Approximate values: calculated results with some random noise added.

In the approximate HSE06 description of Nb on Sn's site next to a vacancy of O in rutile SnO2 (P42/mnm), the binding energy (positive if they attract) (between neutral defects) is about -0.42 eV.
If approximate r2SCAN is used for the Ga–As complex (Ga_Si–As_Si) in diamond cubic elemental silicon (#227), the resulting binding energy (positive if they attract) (As_Si(+1) + Ga_Si(-1) → As_Si–Ga_Si(0)) is 0.83 eV.
As for a Σ5(310) boundary in molybdenum decorated with O in interstice 1, C in interstice 2 and S in place of the tight-site host atom, the segregation energy per defect with approximate r2SCAN (VASP, on a learned potential's structure, coarse mesh) comes out at -1.30 eV.
The table lists the approximate r2SCAN+rVV10 work of separation for Ta2GaC (0001)/W5Si3 (101) as 4.49 J/m².
In this work, the electron barrier from the lower sheet into the upper for a MoSeTe/WSTe heterobilayer at the approximate r2SCAN+rVV10 with HSE06 band edges level is about -0.6 eV.
The migration barrier (within the (0 0 1) plane) obtained with approximate r2SCAN for He interstitial migration in bulk 2H-tungsten(IV) sulfide (#194, net charge 0) is about 0.68 eV.
For the binding energy (positive if they attract) (between neutral defects) of the Zr–Zr complex (Zr_In–Zr_In) in cubic diindium trioxide, approximate HSE06 yields about 0.05 eV.
Turning to Sb_Si at the a-Co0.50Si0.50/Si contact (sample 2, plane 1, site 3, neighbours: 4 Co, 2 Si), the approximate r2SCAN (Ansatz, unrelaxed, k points: 2, spin: False, spin orbit: False) segregation energy from the bulk amounts to about -1.08 eV.
What does approximate r2SCAN give for the segregation energy per defect of the ruthenium (20-21) grain boundary containing interstitial carbon (site 1) and interstitial oxygen (site 2)? about -0.9 eV.
Note on Ni migration by the vacancy mechanism in ZnO (P63mc, wurtzite, on Zn's site, paired with a vacancy of Zn, charge -2, unpaired electrons: 2): migration barrier (within the (0 0 1) plane) with approximate HSE06 is 1.30 eV.
Within the approximate HSE06 approximation, the binding energy (positive if they attract) (Fermi level at the conduction band's bottom) for the Li–C complex (Li_Ga–C_N) in hexagonal gallium mononitride (remark: C_N–Li_Ga can rearrange into a lower defect) takes the value about -1.7 eV.
